Estimated by a model fitted to DFT

crystalline InGaZnO4, with Ga and Zn ordered in rows, Hf_In-Na_Zn complex by estimated HSE06 (remark: shallow levels aren't counted) => E(+1/0) − E_VBM 0.15 eV
α-quartz SiO2, C_Si-Y_Si complex by ML-HSE06 (remark: shallow levels aren't counted) => transition level above valence band (+2/+1) 0.07 eV
wurtzite GaN (P63mc), Mg_Ga-W_Ga pair by surrogate HSE06 (remark: shallow levels aren't counted) => position of the +1/0 level above the VBM 2.34 eV
wurtzite ZnO, La_Zn substitution beside arsenic replacing a zinc atom by ML-predicted HSE06 => binding energy for As_Zn(+3) + La_Zn(+1) → As_Zn–La_Zn(+4) -1.25 eV
zinc-blende InP (F-43m), Si_In-Li_i complex by ML-HSE06 => equilibrium binding energy at the valence band's top -0.4 eV
bixbyite In2O3 (Ia-3), Zr_In substitutional defect in the first coordination shell of the C interstitial by ML-estimated HSE06 (remark: shallow levels aren't counted) => +3/+1 thermodynamic level (from VBM) 1.99 eV
monoclinic HfO2, complex of an As_O substitution and lutetium replacing a hafnium atom by surrogate HSE06 => defect-pair binding energy for As_O(+1) + Lu_Hf(-1) → As_O–Lu_Hf(0) 0.48 eV
4H-SiC (P63mc), substitutional Pd on the Si site next to Ga occupying one Si site by ML-predicted HSE06 => binding energy (Fermi level at mid-gap) -0.38 eV